* interface between Sb(0001) and Sr-terminated orthorhombic perovskite-type SrHfO₃(010): ML-r2SCAN+rVV10 (remark: this method failed a lab check) work of separation 0.36 J/m²
* interface between Sc(0001) and Ti-terminated tetragonal perovskite-type PbTiO₃(100): ML-r2SCAN+rVV10 (remark: this method failed a lab check) work of separation 3.19 J/m²
* interface between Pt(111) and matlockite-type BiOCl(001): ML-r2SCAN+rVV10 (remark: this method failed a lab check) work of separation 0.47 J/m²
* interface between Bi(0001) and Si₃N₄(0001) (α-silicon nitride type): ML-r2SCAN+rVV10 (remark: this method failed a lab check) work of separation 0.44 J/m²
* Ga(010) on TiC(001) (rock salt structure): ML-r2SCAN+rVV10 (remark: this method failed a lab check) work of separation 1.87 J/m²
* AgMg(110) on MoSi2(001) (molybdenum disilicide structure): ML-r2SCAN+rVV10 (remark: this method failed a lab check) work of separation 2.21 J/m²
* interface between Na(110) and rhombohedral trifluoride-type AlF₃(101̄0): ML-r2SCAN+rVV10 (remark: this method failed a lab check) work of separation 0.53 J/m²
* Au(001) on Ga-ended Ti2GaC(0001) (211 MAX structure): ML-r2SCAN+rVV10 (remark: this method failed a lab check) work of separation 2.76 J/m²